Approximate values: calculated results with some random noise added.

Modelling Ge substituting for Si next to Sc substituting for Si (Ge_Si–Sc_Si) in 4H-SiC with approximate HSE06, one finds that the binding energy (positive if they attract) (Fermi level at mid-gap) is about -0.16 eV.
We consider N substituting for C next to P substituting for C (N_C–P_C) in 4H-SiC, for which the approximate HSE06 binding energy (positive if they attract) (between neutral defects) is 0.23 eV.
Entry for Ta migration by the interstitial mechanism in HfZrO4 (Pc, ordered ferroelectric, charge +5) (remark: The r2SCAN search in the smaller supercell gave a path whose top lies 0.3 eV above this path's highest saddle in that same cell; r2SCAN's barrier changed by -0.65 eV from the smaller supercell to the larger, so it may not be converged in the cell's size): approximate r2SCAN migration barrier (along [1 0 -1]) = 2.35 eV.
According to approximate HSE06, the migration barrier (within the (0 0 1) plane) for Pt migration by the interstitial mechanism in La2O3 (P-3m1, hexagonal, charge 0) equals 1.33 eV.
Method: approximate PBE0; property: transition level above valence band (-1/-2); structure: Ga on Al's site next to a vacancy of Al in α-Al2O3 (R-3c) (remark: Ga_Al–v_Al can rearrange into a lower defect); value: 2.0 eV.
The approximate HSE06 result for the segregation energy (from the interior of GaP) of interstitial Cu at the GaP/Si(001) interface (sheet concentration of 1.69×10¹⁴ atoms/cm²) is -0.66 eV.
Evaluating the unrelaxed work of separation for 1L PtS2 in contact with TaSe2 with approximate r2SCAN+rVV10 gives 0.02 J/m².
The approximate r2SCAN+rVV10 with HSE06 band edges prediction for the electron barrier of a Pb (111)/Y2SiO5 (001) stack is about 2.9 eV.
For Tl_Ge or Tl_Si at the interface between Si and the Si0.75Ge0.25(001) substrate (sheet concentration of 1.66×10¹⁴ atoms/cm²) (remark: the alloy is an ordered stand-in), the partition energy (inside Si less inside Si0.75Ge0.25) at the approximate r2SCAN level of theory is 0.03 eV.
Entry for Ba substituting for Hf next to N substituting for O (Ba_Hf–N_O) in monoclinic HfO2: approximate PBE0 transition level above valence band (-1/-3) = about 3.35 eV.
Q: What is the approximate HSE06 + spin-orbit coupling electron barrier from the first layer into the second for the junction between GaSb0.125P0.875 and GaP on a (001) GaP substrate? A: about 0.3 eV.
We report the approximate r2SCAN+rVV10 with HSE06 band edges electron barrier from the lower sheet into the upper for a vertical MoTeS/HgI2 heterostructure of monolayers as about -1.06 eV.
Based on approximate r2SCAN, the energy relative to the main interface site (in place of Ge, in the interior of Ge) for Al in place of Ge or Si at the interface of Ge on Si(110) (1.59×10¹⁴ per cm²) is estimated at -0.07 eV.
The entry for the junction between β-AlGaO3 and β-Ga0.5Al1.5O3 on a (001) β-Al1.5Ga0.5O3 substrate records the approximate dielectric-dependent hybrid + spin-orbit coupling electron barrier from the first layer into the second as 0.33 eV.
